ML estimates for possibly hypothetical materials (not simulated directly):

According to ML-r2SCAN+rVV10 with HSE06 band edges, Ba₂ZnN₂ (001) (I4/mmm) with a RhSi (100) (P2₁3) overlayer (remark: this method failed a lab check) has an electron barrier of 0.55 eV.
According to ML-r2SCAN+rVV10 with HSE06 band edges, Fm-3m VH2(111) on Fm-3m K2SnCl6(100) (remark: this method failed a lab check) has an electron barrier of 0.62 eV.
At the ML-r2SCAN+rVV10 with HSE06 band edges level, BAsO₄ (100) (I4̄) with a TaRu (101) (P4/mmm) overlayer (remark: this method failed a lab check) shows an electron barrier of 1.83 eV.
At the ML-r2SCAN+rVV10 with HSE06 band edges level, Fm-3m Al(100) on R-3m B(01-12) (remark: this method failed a lab check) shows an electron barrier of 1.15 eV.
According to ML-r2SCAN+rVV10 with HSE06 band edges, Pnma Pt2Ge3(100) on I41/amd YVO4(100) (remark: this method failed a lab check) has an electron barrier of 0.41 eV.
According to ML-r2SCAN+rVV10 with HSE06 band edges, SrBi₂Ta₂O₉ (100) (Cmc2₁) with an Au (110) (Fm3̄m) overlayer (remark: this method failed a lab check) has an electron barrier of 0.71 eV.
According to ML-r2SCAN+rVV10 with HSE06 band edges, Te₂SO₇ (110) (Pmn2₁) with a Ta (110) (Im3̄m) overlayer, fit 3 (remark: this method failed a lab check) has an electron barrier of 2.38 eV.
At the ML-r2SCAN+rVV10 with HSE06 band edges level, La₂Hf₂O₇ (110) (Fd3̄m) with a Zr₃AlN (010) (Cmcm) overlayer (remark: this method failed a lab check) shows an electron barrier of 1.60 eV.